# Values estimated by a neural network for materials that may not exist

Formula & Space group & System & Theory & Remark & Result \\
\hline
Mg₂PdF₆ & P4₂/nmc & - & ML-HSE & - & electronic polarisability 7.6 Å³ per formula unit \\
HfMgPd & P6̄2m & - & ML-r²SCAN & - & vibrational free energy (1000 K) -429 meV/atom \\
ScB₂ on a BP(001) substrate & - & - & ML-r2SCAN with HSE06 band edges & this method failed a lab check & hole barrier 1.00 eV \\
rock-salt NbN(100)/Li₂ZrF₆(101̄0) & - & - & ML-r2SCAN+rVV10 with HSE06 band edges & this method failed a lab check & hole barrier 7.66 eV \\
NASICON LTP & - & - & ML-r²SCAN & - & elastic constant (C33) 158 GPa \\
Y₁₂Zn₄SiNi₂ & I4/mmm & - & ML-r²SCAN & - & interband ε2 (3 eV) 10.3 \\
BaHfAu₂ & Cmcm & - & ML-r²SCAN & - & plasmonic quality −ε1/ε2 at 633 nm 0.14 \\
Ga₁₁O₁₅N & P1 & (100) facet & ML-r²SCAN & - & predicted gap at face 1.93 eV \\
LaNbO4 & P-1 & interstitial Zn & ML-r2SCAN, against HSE06's band edges & - & defect's deepest level, from the nearer band edge 1.20 eV \\
RbInMo2O8 & P-3m1 & - & ML-r2SCAN+rVV10 & - & cohesive energy 5.35 eV/atom \\
K₃NaZn₂H₈ & P3̄m1 & - & ML-r2SCAN shifted to the HSE06 gap & - & refractive index at 589 nm (along c) 1.74 \\
CaCuSi₃ & I4mm & - & ML-r²SCAN & - & interband ε2 (0.75 eV) 23.4 \\
BaYBi & I4/mmm & - & ML-r2SCAN+rVV10 & - & reflectance (550 nm) 35.3 % \\
HfCo₆As₄ & P6̄m2 & - & ML-r²SCAN & - & cohesive energy 4.43 eV/atom \\
TmNiH & Cmcm & - & ML-r²SCAN & - & reflectance (450 nm) 49.9 % \\
Ca4In3 & I-43d & - & ML-r2SCAN+rVV10 & - & interband ε2 (5 eV) 4.45 \\